Compound  Symmetry  System  Theory  Remark  Result
F₆Ge₄H₈O₂  P2₁/c, no. 14  -  ML-r2SCAN+rVV10  -  effective mass of a hole (m*h) 2.38 m_e
(201) O₅SeTb₄ surface  C2/m, no. 12  from the bulk band edges  ML-HSE06 hybrid DFT  4f levels left out  E_vac − E_VBM 5.59 eV
KNa₂O₄P  Pna2₁, no. 33  O vacancy (V_O)  ML-r2SCAN with HSE06 band edges  further charges may be stable  transition level ε(+/0) measured from the VBM 2.42 eV
film of orthorhombic CsO(010) on orthorhombic LaRhO₃(001), coincidence cell 3  -  -  ML-r2SCAN+rVV10 with HSE06 band edges  -  valence band lineup (CsO measured from LaRhO₃) 0.21 eV